# Output of a DFT surrogate for materials that may not exist

Be4Ba3Si4B4O21 [Pmn2_1] by ML-r2SCAN shifted to the HSE06 gap → νd 83
C20H24Br2Tc8O6S2 [P-1] by ML-r2SCAN+rVV10 shifted to the HSE06 gap → νd 9.8
ThH2Br2 [R-3m] by ML-r2SCAN+rVV10 shifted to the HSE06 gap → νd 19.4
NbPtLaCaO6 [Pc] by ML-r2SCAN+U shifted to the HSE06 gap → νd 14.9
C16H16S2O [Cmm2] by ML-r2SCAN+rVV10 shifted to the HSE06 gap → νd 19.4
ordered Ba0.5Ca0.5Rh2S4 [Cm] by ML-r2SCAN shifted to the HSE06 gap → νd 6.15
lithium manganese oxide Li6MnO4 [P-42m] by ML-r2SCAN+U shifted to the HSE06 gap → νd 37.5
RhRbCsFrCl6 [I4/mmm] by ML-r2SCAN+rVV10 shifted to the HSE06 gap → νd 25.1
aluminum titanium oxide Al2TiO5 [C2/c] by ML-r2SCAN shifted to the HSE06 gap → νd 26.5
manganese scandium oxide MnSc2O4 [Fd-3m] by ML-r2SCAN+U shifted to the HSE06 gap → νd 32.7
lithium cadmium oxide Li10Cd4O9 [P4_2/nmc] by ML-r2SCAN shifted to the HSE06 gap → νd 16.3
Ta2La2O7Cl2 [P4_2/m] by ML-r2SCAN shifted to the HSE06 gap → νd 32.4
KTeSbO6 [Ima2] by ML-r2SCAN shifted to the HSE06 gap → νd 34.3
YOF [Pnma] by ML-r2SCAN shifted to the HSE06 gap → νd 59.3
N11H12P4 [P6_3/mcm] by ML-r2SCAN+rVV10 shifted to the HSE06 gap → νd 32.8
C6H2O2Cl4·3H2O [P-1] by ML-r2SCAN+rVV10 shifted to the HSE06 gap → νd 50.7
francium actinium sulfide FrAcS2 [R-3m] by ML-r2SCAN+rVV10 shifted to the HSE06 gap → νd 17.1
K3AsS3 [C2/m] by ML-r2SCAN+rVV10 shifted to the HSE06 gap → νd 13.7
SrZrCu2Ge2O7 [Pc] by ML-r2SCAN with independent particles and HSE06's gap → νd 12.6
K3TiNO3F6 [P6_3/mmc] by ML-r2SCAN shifted to the HSE06 gap → νd 52.4
AgRb2TiCl6 [C2/m] by ML-r2SCAN+U+rVV10 shifted to the HSE06 gap → νd 19.4
sodium actinium bismuth telluride Na3Ac2BiTe6 [C2/m] by ML-r2SCAN shifted to the HSE06 gap+SOC → νd 4.35
Eu4OF6 [P4_2/nmc] by ML-r2SCAN shifted to the HSE06 gap → νd 11.4
AuK2HCl6 [I4/mmm] by ML-r2SCAN+rVV10 shifted to the HSE06 gap → νd 9.2